Rough figures, taken from calculations and perturbed at random

We ran approximate HSE06 hybrid DFT on the vacancy–nitrogen complex (V_O–N_O) in o-HfO2 (No. 29) (remark: a level of N_O–v_O may be missing) and found that its (−/3−) level's depth below the conduction band minimum is 1.07 eV.